Surrogate-model predictions

## m-ZrO2, W occupying one Zr site directly beside Na substituting for Zr
ML-predicted HSE06 results
remark: shallow levels aren't counted
transition level above valence band (+1/-1): 1.19 eV

## zircon, ZrSiO4, F on O's site next to Sr on Si's site
ML-HSE06 results
remark: shallow levels aren't counted
energy of the +2/+1 transition above the valence band top: 0.69 eV

## corundum (Al2O3), Li_Al-Zn_Al complex
surrogate HSE06 results
remark: shallow levels aren't counted
thermodynamic -2/-3 level above the valence band: 2.34 eV

## anatase TiO2 [I41/amd], complex of a Ca atom occupying a Ti site and In in place of one Ti atom
ML-estimated HSE06 results
remark: shallow levels aren't counted
thermodynamic 0/-1 level above the valence band: 0.92 eV

## HfZrO4 [Pc], Re_Hf substitutional defect adjacent to Na substituting for Zr, an ordered alloy
estimated HSE06 results
remark: shallow levels aren't counted
E(-4/-5) − E_VBM: 5.3 eV

## rutile SnO2, S at an O site next to W replacing a Sn atom
ML-predicted HSE06 results
remark: shallow levels aren't counted
transition level above valence band (+2/+1): 2.17 eV

## monoclinic HfO2, Li on Hf's site next to interstitial Cu
surrogate HSE06 results
remark: shallow levels aren't counted
ε(+2/+1) above the valence band maximum: 0.74 eV

## wurtzite AlN, C_Al-C_N pair
ML-HSE06 results
remark: shallow levels aren't counted
transition level above valence band (0/-2): 4.6 eV